Estimates, from a fitted model

The standard ML-estimated Young's modulus of Al$_{0.35}$Pt$_{3.65}$ is 200 GPa.
Subject: SiN$_3$ ML-estimated elastic stiffness c_44
Hi, the value is 42 GPa.
As for Ca$_{0.03}$Sr$_{2.97}$La$_3$Ga$_5$O$_{15}$ (space group P6$_3$mc), its ML-estimated atomic volume is 12.8 Å³.
Furthermore, HoZn$_2$Bi$_2$ exhibits an ML-estimated Debye characteristic temperature of 169 K.